ML-r2SCAN+rVV10 predicts that K<sub>2</sub>LaBiSe<sub>4</sub> in No. 10 has a mean electron mass of 0.4 electron masses.